These calculated values have been blurred a little, so none is exact

Crystal, Space group, System, Functional, Remark, Result
diamond cubic Si, Fd-3m, Pt-on-Si substitution as a nearest neighbour of one Na atom in an interstitial position, approximate HSE06, -, transition level above valence band (+2/+1) -0.61 eV
bixbyite In2O3, -, first-neighbour pair formed by a single N atom replacing O and substitutional Ti on the In site, approximate HSE06, N_O–Ti_In(+5) may not be converged, binding energy for N_O(+4) + Ti_In(+1) → N_O–Ti_In(+5) -1.59 eV
m-HfO2, -, V_O vacancy beside an Y_Hf substitution, approximate HSE06, -, transition level above valence band (-1/-2) 5.68 eV
bulk 2H-MoS2, -, Ti on Mo's site next to a vacancy of Mo, approximate HSE06, Ti_Mo–v_Mo(-3) may not be converged, position of the -2/-3 level above the VBM 1.27 eV
wurtzite AlN, -, one O atom in place of a host N atom adjacent to the Ca_Al substitutional defect, approximate HSE06, at or just beyond a band edge in HSE06, 0/-2 transition level relative to the CBM (downward) -0.41 eV
ZnO, -, "mobile interstitial In carrying total charge +3, wurtzite", approximate r2SCAN, "r2SCAN's barrier changed by +0.34 eV from the smaller supercell to the larger, so it may not be converged in the cell's size", kinetic barrier to long-range diffusion (within the (0 0 1) plane) 0.33 eV
HfZrO4, Pc, "+3 state of interstitial B atoms, ordered ferroelectric", approximate r2SCAN, -, migration energy (along [1 0 0]) 0.56 eV
β-Ga2O3, -, N on O's site next to interstitial Li, approximate HSE06, -, complex binding energy for total charge +1 -0.02 eV